A fitted model's guesses

ML-r2SCAN+rVV10 with HSE06 band edges gives a Sn-for-Ga substitution in LuGaTe2 (Pbcn, orthorhombic) (growth conditions giving the lowest defect formation energy) (remark: further charges may be stable) a formation energy with Fermi level in mid gap of 0.75 eV. ML-r2SCAN+rVV10 gives Cu (111)/quartz-structured SiO2 (0001) (remark: this method failed a lab check) a work of separation of 0.32 J/m².